ML estimates for materials that may not exist:

compound; space group; theory; result
Ni5Ti4Y2; No. 69; ML-r²SCAN; lowest plasma frequency 2.0 eV
CrRu6Ti5; No. 71; ML-r²SCAN; longitudinal sound speed 6.6 km/s